Estimated by a model fitted to DFT

We ran ML-predicted HSE06 hybrid DFT on the chlorine–lithium complex (Cl_C–Liᵢ) in 4H-SiC (remark: shallow levels aren't counted) and found that its transition level ε(+/0) measured from the VBM is 2.42 eV. When N migration by the interstitial mechanism in Si [Fd-3m] (diamond-cubic, charge 0) is calculated with surrogate HSE06 hybrid DFT, the migration barrier is 1.08 eV. We ran ML-predicted r2SCAN meta-GGA on carbon interstitial migration in Al₂O₃ [C2/m] (θ-phase, 2+ charge state) and found that its migration barrier is 1.3 eV.